Estimates from a network trained on simulations (not simulated directly)

compound; space group; theory; result
Mn3PtPb12O16; P-42m; ML-r2SCAN+U; ΔEf -1.4 eV per atom
Mg2CdSeS2; #144; ML-r2SCAN+rVV10; κL (avg., isotopically pure, 300 K, r2SCAN-BTE) 6 W/(m K)